Estimates for ideal, clean interfaces

## cubic Ca(100)/cubic ScAuSn(100) interface
estimated r2SCAN+rVV10 results
remark: this method failed a lab check: work of separation
work of separation: 1.8 J/m²

## tetragonal LaOF(101)/hexagonal WS$_2$(0001) interface
estimated r2SCAN+rVV10 results
work of separation: 0.4 J/m²

## tetragonal Ba$_4$As$_2$O(110)/tetragonal Li$_2$CN$_2$(100) interface
estimated r2SCAN+rVV10 results
work of separation: 0.2 J/m²

## Imm2 Cu2SnTe3(010) on Fm-3m MgS(100)
estimated r2SCAN+rVV10 results
remark: this method failed a lab check: work of separation
work of separation: 0.3 J/m²

## I4/mmm WSi2(110) on Fd-3m C(111)
estimated r2SCAN+rVV10 results
remark: this method failed a lab check: work of separation
work of separation: 5.6 J/m²

## I41/amd MoB(001) on P63/mmc Ti3SiC2(0001)
estimated r2SCAN+rVV10 results
work of separation: 5.2 J/m²

## hexagonal PtSb(10-10)/δ-TaNi$_3$(100) interface
estimated r2SCAN+rVV10 results
work of separation: 2.6 J/m²

## monoclinic Pt$_5$Se$_4$(001)/cubic HfC(100) interface
estimated r2SCAN+rVV10 results
work of separation: 1.6 J/m²

## Pnnm RuAs2(101) on I-42d AgGaSe2(101)
estimated r2SCAN+rVV10 results
work of separation: 1.2 J/m²

## Fm-3m ZrC(100) on P21/c ZrO2(11-1)
estimated r2SCAN+rVV10 results
remark: this method failed a lab check: work of separation
work of separation: 1.3 J/m²

## I4/mmm Sr2TiO4(110) on I4/mmm Sr2ZnN2(110)
estimated r2SCAN+rVV10 results
work of separation: 1.4 J/m²

## B2 TbZn(110)/B1 MgO(100) interface
estimated r2SCAN+rVV10 results
remark: this method failed a lab check: work of separation
work of separation: 0.9 J/m²